Values estimated by a neural network for materials that may not exist.

Task: estimate the ML-r2SCAN meta-GGA result for Zn₂PtMgAc [Imm2].
Answer: shear modulus μ 24.0 GPa

Q: What does ML-r²SCAN+rVV10 give for B₀.₄₃Al₀.₃₈Si₀.₁₉OxNy glass (N/(N+O) = 0.39) (remark: a learned potential made the glass)?
A: The Young's modulus E is 124 GPa.

Task: estimate the ML-r2SCAN meta-GGA result for Mo and Sb on each other's sites in MoFe6Sb4 [I4mm] (charge: 0).
Answer: energy cost of swapping two nearby atoms 1.96 eV

Q: What does ML-r2SCAN meta-GGA give for yttrium oxyorthogermanate [Pnma]?
A: The predicted E_gap is 4.30 eV.

Task: estimate the ML-HSE06 hybrid DFT result for Ta₄Ti₂Ra₇O₂₁ [R3̄m].
Answer: electronic contribution to the dielectric constant 4.34

Task: estimate the ML-r2SCAN meta-GGA result for Ni₂Fe₃Mn₃In₄ [Amm2].
Answer: incompressibility 104 GPa

Q: What does ML-r²SCAN+rVV10 with HSE06 band edges give for the fcc Ag(111)/orthorhombic KNbO₃(010) interface (remark: this method failed a lab check)?
A: The n-type Schottky barrier is -0.14 eV.

Task: estimate the ML-r²SCAN+rVV10 with HSE06 band edges result for Fm-3m Rh(100) on Pnma YCuS2(100) (remark: this method failed a lab check).
Answer: n-type Schottky barrier 1.13 eV